Estimates for ideal, clean interfaces

Formula  Functional  Remark  Work of separation [J m⁻²]
NiAs(10-11) [P63/mmc]/Zr(0001) [P63/mmc]  ML-estimated r²SCAN+rVV10  -  3.97
WC(10-10) [P-6m2]/CoAl2O4(100) [Fd-3m]  ML-estimated r²SCAN+rVV10  this method failed a lab check: work of separation  1.7
film of Sc(0001) on Ti2N(101) (anti-rutile type)  ML-estimated r²SCAN+rVV10  this method has passed no lab check, and failed one on pairs that react  3.04
Cmcm CaTi2O4(001) on Fm-3m Th(100)  ML-estimated r²SCAN+rVV10  -  1.75
CrB(010) [Cmcm]/MgGeO3(110) [C2/c]  ML-estimated r²SCAN+rVV10  this method failed a lab check: work of separation  1.53
TiH2(112) [I4/mmm]/LaMg3(110) [Fm-3m]  ML-estimated r²SCAN+rVV10  -  2.15
F-43m BN(110) on Cmcm CaSO4(100)  ML-estimated r²SCAN+rVV10  -  0.48
Ti(10-10) [P63/mmc]/CaZrO3(010) [Pnma]  ML-estimated r²SCAN+rVV10  this method failed a lab check: work of separation  2.5
HfO2(011) [Pbca]/SrZnO2(001) [Pnma]  ML-estimated r²SCAN+rVV10  -  2.2
V(111) [Im-3m]/PbS(100) [Fm-3m]  ML-estimated r²SCAN+rVV10  this method failed a lab check: work of separation  2.9
I4/mmm VNi3(101) on Pnma GeSe(001)  ML-estimated r²SCAN+rVV10  this method failed a lab check: work of separation  2.82
Be(0001) [P63/mmc]/CoGe2(111) [Cmce]  ML-estimated r²SCAN+rVV10  -  2.38
P6/mmm LaZn5(11-21) on P21/c ZrO2(11-1)  ML-estimated r²SCAN+rVV10  this method failed a lab check: work of separation  1.17
Ti3B4(001) [Immm]/Ca3SiO(001) [Pnma]  ML-estimated r²SCAN+rVV10  this method failed a lab check: work of separation  0.93
Zr3AlN(010) [Cmcm]/MgF2(110) [P42/mnm]  ML-estimated r²SCAN+rVV10  this method failed a lab check: work of separation  1.18
Ir3Si(101) [I4/mcm]/Mo2B(211) [I4/mcm]  ML-estimated r²SCAN+rVV10  -  5.22